Machine-learning estimates (not calculations)

SrO (110) with an Al (001) overlayer
functional: ML-r2SCAN+rVV10 with HSE06 band edges
ΦBn: 0.77 eV

LaNpS2 (C2/c, no. 15), neutral missing S atom, sulfur-rich environment
functional: ML-r2SCAN+rVV10
E_f: 5.30 eV

MgSc2Se3Te (P63, no. 173), (10-10) face, from the bulk band edges
functional: ML-DFT-HSE06
ionisation energy: 5.69 eV

AgHf4In3 (I4/mmm, no. 139), (001) face
functional: ML-DFT-r2SCAN
workfunction: 4.07 eV

AsRb3S4 (I-43m, no. 217)
functional: ML-r2SCAN+rVV10
formation energy per atom: -1.04 eV/atom

orthorhombic BaAg2 (112) with a hexagonal NiSb (0001) overlayer
functional: ML-r2SCAN+rVV10
remark: this method failed a lab check
ideal work of separation: 2.16 J m⁻²

Cl6PuRbSr (P-31c, no. 163)
functional: ML-r2SCAN+U+rVV10
conduction-band effective mass: 48 mₑ

Cu(N) alloy at 400 K
functional: ML-DFT-r2SCAN
GB segregation free energy: -0.68 eV

HgMn2O8P2 (C2/c, no. 15)
functional: ML-r2SCAN+U
conduction-band effective mass: 0.68 mₑ

CdZnSeO (R3m), (01-18) surface
functional: ML-r2SCAN+rVV10
surface energy per unit area: 0.60 J m⁻²

junction between β-Al0.25In0.25Ga1.5O3 and β-In0.5Al0.5GaO3, strained to β-Al0.25Ga1.75O3 (010)
functional: an ML model of a dielectric-dependent hybrid + SOC
remark: this method failed a lab check
conduction band offset (β-Al0.5In0.5GaO3 relative to β-Al0.25In0.25Ga1.5O3): -0.12 eV

Rh2P/α-Ga2O3 (0001) Schottky contact
functional: ML-r2SCAN with HSE06 band edges
remark: this method failed a lab check
ΦBn: 1.66 eV

B16IrMg8V2 (R3m, no. 160)
functional: ML-DFT-PBEsol
electron-phonon resistivity at 300 K: 21.8 μΩ cm

Na2FeO4 (Cmcm), (010) surface
functional: ML-r2SCAN+U
ionisation energy: 5.77 eV

Rh(111) on PbWO4(001) (scheelite structure)
functional: ML-r2SCAN+rVV10 with HSE06 band edges
ΦBn: 1.84 eV

Au2Ni2Rh5 (P4/mmm, no. 123), (001) face
functional: ML-DFT-r2SCAN
workfunction: 5.02 eV

Cu (100)/single-layer BiOCl contact
functional: ML-r2SCAN+rVV10 with HSE06 band edges
remark: this method failed a lab check
ΦBn: -0.37 eV

Sr2CuO2Br (R-3m), La on Sr's site, in the growth that favours it most
functional: ML-r2SCAN with HSE06 band edges
remark: further charges may be stable
defect formation energy at mid-gap: 1.08 eV

melt-quenched amorphous Ge0.13Si0.37Te0.5
functional: ML-DFT-r2SCAN
remark: a learned potential made the glass
static relative permittivity εr: 13.9

double-layer (IO)2SO4
functional: ML-r2SCAN+rVV10
remark: this method failed a lab check
W_sep: 0.266 J m⁻²

melt-quenched amorphous As0.18Sb0.17S0.65
functional: an ML model of a learned potential
mass per unit volume: 3.37 g/cm3

Al2Ru3Si3 (P-1, no. 2), Fe substitutional on Al, under the most favorable growth conditions for the defect
functional: ML-r2SCAN with HSE06 band edges
remark: further charges may be stable
defect formation energy at mid-gap: 1.37 eV

B5C2N10O4 (P2/c, no. 13), Li interstitial, under the most favorable growth conditions for the defect
functional: ML-r2SCAN with HSE06 band edges
remark: further charges may be stable
defect formation energy at mid-gap: 0.79 eV

Pd5MnAg6 (R3)
functional: ML-DFT-r2SCAN
estimated band gap Eg: 0.00 eV